Learned estimates of DFT results for materials that may not exist

According to ML-r²SCAN, Tm4Sc8Mn4Ga6Sn9 [No. 2] has a plasma frequency of 1.47 eV.

At the ML-r²SCAN level, Sc3RhGaNb2Si2 [No. 38] shows a plasma frequency of 2.43 eV.